- ZnCr2F12 in Pmm2: ML-r²SCAN+U and HSE06 electronic contribution to the dielectric constant 2.57
- AlP1−xSbx (x = 0.625)–indium phosphide heterointerface (substrate: AlAs(001)): ML-HSE06+SOC (remark: this method failed a lab check) VBO (AlP0.375Sb0.625 relative to InP) 0.59 eV
- Sr6Te3SeS2 in C2/m, (312) surface, from the bulk band edges: ML-hybrid DFT (HSE06) VBM depth below vacuum 4.74 eV
- Na2AcScBe3ZnTe8 in P2/m, (110)-oriented surface: ML-r²SCAN+rVV10 surface energy per unit area 0.45 J/m^2
- molybdenum trioxide (100) deposited on hafnium silicate (101), lattice match 2: ML-r²SCAN+rVV10 with HSE06 band edges VBO (MoO3 relative to HfSiO4) -1.95 eV
- GaSiTe3 in R-3, temperature: 300: ML-r²SCAN+rVV10 Tr(κ_L)/3 of the isotopically pure material at 300 K (BTE, r2SCAN functional) 1.35 W/m·K
- Hf3Rh5 on top of AlGaN2(000-1): ML-r²SCAN with HSE06 band edges (remark: this method failed a lab check) φ_Bn 1.95 eV
- body-centered tetragonal In, isolated Ni impurity: ML-DFT (r2SCAN) heat of solution ΔH_sol from the pure element 0.95 eV
- BaTe2Au2 in Fmmm: ML-r²SCAN and r²SCAN+rVV10 static ε_r 17.3
- LiCaP in F-43m: ML-hybrid DFT (HSE06) estimated band gap 2.33 eV
- RbNi4(PO4)3 in Pnnm: ML-r²SCAN+U bulk modulus K 103 GPa
- PdW2O6 in P-31m, interstitial Pd (Pd_{i}) diffusion, ion charge: 2, path: the easiest: ML-r²SCAN on a learned potential's paths activation energy for migration 0.98 eV
- bilayer NbAgP2Se6: ML-r²SCAN+rVV10 (remark: this method failed a lab check) W_sep 0.274 J/m^2
- ScCu2GeP in P4/nmm: ML-DFT (r2SCAN) bulk modulus K 119 GPa
- bismuth telluride (0001) on top of Ca3SiO(001): ML-r²SCAN+rVV10 (remark: this method failed a lab check) ideal work of separation 0.91 J/m^2
- SrSiAlON glass (18.3 at.% Sr, 17.9 at.% Si, 8.5 at.% Al, 32.1 at.% O and 23.2 at.% N): ML-r²SCAN+rVV10 (remark: a learned potential made the glass) Young modulus 93 GPa
- omega-Hf, isolated Mo impurity: ML-DFT (r2SCAN) heat of solution ΔH_sol from the pure element 1.03 eV
- NaBa4Nb3O12 in Im-3m: ML-DFT (r2SCAN) effective mass of a hole (m*_h) 2.62 m₀
- tantalum dioxide (100) on top of strontium hydride (001), lattice match 3: ML-r²SCAN+rVV10 (remark: this method failed a lab check) ideal work of separation 1.31 J/m^2
- HgBi2S4 bilayer: ML-r²SCAN+rVV10 (remark: this method failed a lab check) W_sep 0.501 J/m^2
- InPtF6 in Cc: ML-DFT (r2SCAN) effective mass of electrons 3.3 m₀
- RuSb on Si(110), with segregated Li: ML-DFT (r2SCAN) interfacial energy -0.29 J/m^2
- Ga5As3S3 in Pmm2: ML-r²SCAN and r²SCAN+rVV10 electronic contribution to the dielectric constant 7.85
- Te-Si-Se-As glass (30 at.% Si, 19 at.% Se and 11 at.% As, balance Te): ML-r²SCAN+D3 (remark: a learned potential made the glass) estimated E_g excluding tail states 1.51 eV